{"formula": "CaSr3O4(021) surface", "sg": "Cmmm, #65", "xc": "ML-DFT-r2SCAN", "ionisation energy [eV]": 3.74}
{"formula": "Zn(0001)/Sr-terminated SrZrO3(010) (orthorhombic perovskite type)", "xc": "ML-r²SCAN+rVV10 with HSE06 band edges", "electron injection barrier [eV]": 1.82}
{"formula": "ScAuMgO3", "sg": "P2_1/m, #11", "xc": "ML-DFT-r2SCAN", "bulk modulus B0 [GPa]": 128}
{"formula": "TiCr2 on a ZnS(110) substrate", "xc": "ML-r²SCAN with HSE06 band edges", "remark": "this method failed a lab check", "electron injection barrier [eV]": 1.00}
{"formula": "amorphous SiO2/HfO2 interface with 3.6×10¹⁴ samarium atoms per cm² added as an oxide layer", "xc": "ML-DFT-r2SCAN", "remark": "a learned potential made the glass; this method failed a lab check; the HfO2 is largely crystalline", "shift in threshold voltage [V]": -0.492}
{"formula": "zirconium tetrafluoride", "sg": "Fm-3m, #225", "xc": "ML-r²SCAN+rVV10", "remark": "without LO-TO splitting", "highest optical phonon frequency at Γ [1/cm]": 596}
{"formula": "SbSeS glass (atomic ratio Sb:Se:S = 47:46:7)", "xc": "ML-r²SCAN+rVV10", "remark": "a learned potential made the glass", "mass per unit volume [g cm⁻³]": 5.22}
{"formula": "Mn3In", "sg": "P63/mmc", "xc": "ML-r²SCAN+rVV10", "estimated band gap [eV]": 0.00}